compound & functional & remark & electron barrier [eV] \\
\hline
SiGe/amorphous Zr$_{0.6}$Y$_{0.4}$O$_{1.8}$ interface & ML-r²SCAN with hybrid band edges & a learned potential made the glass; this method failed a lab check & 1.79 \\